Properties predicted by machine learning for materials that may not exist (not calculations).

With ML-HSE06, on the structure from r²SCAN+U, we obtain for VCrFeSeO8 (space group #8) an ε_∞ of 4.9.